Rough figures, taken from calculations and perturbed at random

Compound	Symmetry	Case	Method	Result
AlAs	F-43m	S migration by the vacancy mechanism, zinc-blende, on As's site, paired with a vacancy of As, charge -2	approximate r2SCAN	migration enthalpy (in all three dimensions) 2.58 eV
α-Al2O3	-	+1 state of the interstitial Au atom	approximate r2SCAN	energy barrier for diffusion (excluding formation) (in all three dimensions) 1.4 eV
ZrO2	P21/c	Ru migration by the interstitial mechanism, monoclinic, charge +1, unpaired electrons: 1	approximate r2SCAN	kinetic barrier to long-range diffusion (within the (1 0 0) plane) 3.25 eV
3C-SiC	-	0 state of the interstitial Ar atom	approximate HSE06	long-range migration barrier (in all three dimensions) 1.64 eV
α-quartz germania	-	interstitial vanadium diffusion, doubly positive, unpaired electrons: 3	approximate DFT-HSE06	migration barrier (along [0 0 1]) 0.26 eV
rutile TiO2	-	Zr on Ti moving with a neighbouring V_Ti with charge -4	approximate HSE06	hopping barrier for long-range diffusion (along [0 0 1]) 1.93 eV